Ba2CuGe2O7 (P-1, No. 2) by ML-r²SCAN => E_f -2.20 eV atom⁻¹
Sr3AlCo3Bi2O15 (P3, No. 143) by ML-r2SCAN+U => E_f -1.84 eV atom⁻¹
Ba3YP3 (P21/c) by ML-r2SCAN+rVV10 => E_f -1.37 eV atom⁻¹
Ca5NiMg4 (P4/mmm) by ML-r²SCAN => E_f -0.03 eV atom⁻¹
Ta3RhC2 (P-3m1) by ML-r²SCAN => E_f -0.62 eV atom⁻¹
LaMn2Ga (Pmma, No. 51) by ML-r²SCAN => E_f -0.28 eV atom⁻¹
HgBe4Te4Se (R3m) by ML-r²SCAN => E_f -0.46 eV atom⁻¹
Fe20Al3H6 (Fm-3m, No. 225) by ML-r²SCAN => E_f -0.02 eV atom⁻¹
Ba6Pd2S (Pnnm, No. 58) by ML-r²SCAN => E_f -0.77 eV atom⁻¹
Ta2WGe6 (C222) by ML-r²SCAN => E_f -0.05 eV atom⁻¹
zinc selenite (ZnSeO3) (C2/c, No. 15) by ML-r2SCAN+rVV10 => E_f -1.18 eV atom⁻¹
ScFeNiAs (P63mc) by ML-r²SCAN => E_f -0.61 eV atom⁻¹